Estimated by a model fitted to DFT

surrogate HSE06 predicts that Ba on Si's site next to a vacancy of N in beta-Si3N4 (P63/m) has a binding energy (positive if they attract) (Ba_Si(-2) + v_N(0) → Ba_Si–v_N(-2)) of 3.17 eV.
surrogate HSE06 gives interstitial vanadium diffusion in HfO2 (P2_1/c) (monoclinic, q=+2) a migration barrier of 2.93 eV.
ML-predicted HSE06 predicts that the S-Se pair (S_P–Se_P) in zinc-blende GaP (F-43m) has a binding energy (positive if they attract) (S_P(+1) + Se_P(+1) → S_P–Se_P(+2)) of -0.34 eV.
ML-estimated HSE06 predicts that the Ge-K pair (Ge_Si–K_Si) in quartz (SiO2) (P3_221) (remark: shallow levels aren't counted) has a transition level above valence band (-1/-2) of 3.39 eV.